Rough figures, taken from calculations and perturbed at random.

With the approximate r2SCAN functional, the lowest energy found relative to the nearest-neighbour configuration for defects 4.37 Å apart in charge state +1 for the vacancy-scandium pair (V_O–Sc_Ti) in antiferrodistortive strontium titanium trioxide (remark: sensitive to the host's soft mode; the perfect host can distort, which the reference lacks) works out to about -0.34 eV.
The approximate r2SCAN lowest energy found relative to the nearest-neighbour configuration for defects 4.67 Å apart in charge state 0 for N on O's site next to Sb on Sn's site in rutile SnO2 (P42/mnm) is about 0.3 eV.
In this work, the lowest energy found relative to the nearest-neighbour configuration for defects 4.34 Å apart in charge state +2 for the phosphorus-fluorine pair (P_Si–F_O) in HfSiO4 (hafnium(IV) silicate) (No. 141) at the approximate r2SCAN level is -1.05 eV.
In the approximate r2SCAN description of the vacancy-titanium pair (V_O–Ti_Hf) in monoclinic hafnium(IV) oxide, the lowest energy found relative to the nearest-neighbour configuration for defects 3.57 Å apart in charge state +2 is about 0.3 eV.
The lowest energy found relative to the nearest-neighbour configuration for defects 4.05 Å apart in charge state -2 obtained with approximate r2SCAN for the titanium-carbon pair (Ti_Zr–C_O) in baddeleyite (zirconium(IV) oxide) is about 0.6 eV.
The approximate r2SCAN value of the lowest energy found relative to the nearest-neighbour configuration for defects 4.86 Å apart in charge state -3 for Mg on Zn's site next to a vacancy of In in InGaZnO4 (P2/m, an ordered alloy) (remark: Mg_Zn–v_In(-3) can rearrange into a lower defect; Mg_Zn–v_In can rearrange into a lower defect) is 0.15 eV.
The approximate r2SCAN functional places the lowest energy found relative to the nearest-neighbour configuration for defects 3.35 Å apart in charge state -2 for the nitrogen-gallium pair (N_O–Ga_Ge) in rutile germanium(IV) oxide (No. 136) at about -0.89 eV.
We report the approximate r2SCAN lowest energy found relative to the nearest-neighbour configuration for defects 4.2 Å apart in charge state -1 for the tantalum-carbon pair (Ta_Hf–C_O) in ordered Hf0.5Zr0.5O2 (No. 7, modeled as an ordered alloy) as 0.8 eV.
The short answer is that the approximate r2SCAN lowest energy found relative to the nearest-neighbour configuration for defects 4.74 Å apart in charge state 0 for the yttrium-fluorine pair (Y_Hf–F_O) in ordered Hf0.5Zr0.5O2 (No. 7, modeled as an ordered alloy) is 0.2 eV.
At the approximate r2SCAN level, the lowest energy found relative to the nearest-neighbour configuration for defects 4.37 Å apart in charge state -1 for the yttrium-calcium pair (Y_Al–Ca_Al) in AlN (aluminium nitride) is about -0.31 eV.
Approximate r2SCAN predicts the lowest energy found relative to the nearest-neighbour configuration for defects 5.91 Å apart in charge state -2 for the beryllium-beryllium pair (Be_In–Be_In) in InP (indium monophosphide) to be about -0.14 eV.
Property: lowest energy found relative to the nearest-neighbour configuration for defects 4.33 Å apart in charge state 0; system: the magnesium-fluorine pair (Mg_Al–F_O) in alpha-aluminum(III) oxide; approximate r2SCAN value: about 0.38 eV.
For the strontium-fluorine pair (Sr_Hf–F_O) in ordered Hf0.5Zr0.5O2 (No. 7, modeled as an ordered alloy), approximate r2SCAN gives the lowest energy found relative to the nearest-neighbour configuration for defects 3.55 Å apart in charge state -1 as 0.46 eV.
Entry for the silicon-phosphorus pair (Si_Ga–P_N) in GaN (gallium mononitride): approximate r2SCAN lowest energy found relative to the nearest-neighbour configuration for defects 4.54 Å apart in charge state +1 = about -0.1 eV.
In the case of the tantalum-calcium pair (Ta_Zr–Ca_Zr) in baddeleyite (zirconium(IV) oxide), the lowest energy found relative to the nearest-neighbour configuration for defects 4.56 Å apart in charge state -1 from approximate r2SCAN is 0.33 eV.
